Q: What does ML-r²SCAN+rVV10 with HSE06 band edges give for a Na(100) (Im-3m) contact on MoS$_{2}$(0001) (R3m) (remark: this method failed a lab check)?
A: The electron Schottky barrier is 0.40 eV.